Estimates, from a fitted model

# ML-estimated formation enthalpy [eV/atom]; ML-estimated coefficient of thermal conductivity [W/mK]; ML-estimated Young's modulus [GPa]; ML-estimated Debye temperature [K]; ML-estimated volume per atom [Å³]
NiSb2F12: -2.33 2.53 45.3 279 13.36
Si5Y3: -0.72 12.4 142 460 19.25
CeGeO4: -2.84 8.0 175 438 12.67
Nd2Pb2S7: -1.27 0.76 72 236 23.8
PdPt3: -0.01 60 173 249 14.92
LiScSe2O8: -1.71 2.60 90 418 12.10
LiSb2: -0.30 6.5 43.9 216 25.4
Na2TeCl6: -1.28 0.69 18.7 183 27.2
LaAl0.36Ni4.64: -0.30 21.5 158 369 14.54
NdSmSeO2: -3.42 4.65 127 320 18.97
ZnCS3 (R-3c): -0.32 1.62 46.4 290 18.30
RbAlH4: -0.29 2.59 15.4 235 17.65
EuSiNi: -0.65 10.4 91 249 20.3
Sr2Sb3Br13: -1.23 0.412 19.5 134 33.5
Ga2Mn: -0.19 11.8 150 378 15.93
MgCaTiGe2O8: -2.71 2.34 118 478 12.18
Fe1.07Te0.85Se0.15: -0.18 2.19 52 196 20.7
Dy2NbO2: -2.47 13.4 186 335 15.69
Cs2BaH4 (I4/mmm): -0.42 1.37 20.9 161 26.7
Ba2SO5: -2.69 1.95 65 295 16.44
Cs2KNdCl6: -2.48 0.71 22.2 164 35.6
RbPS2F2: -1.77 1.08 15.6 181 23.2
Co3P: -0.40 3.55 205 426 10.94
P0.06B4.162C: -0.14 85 446 1426 7.69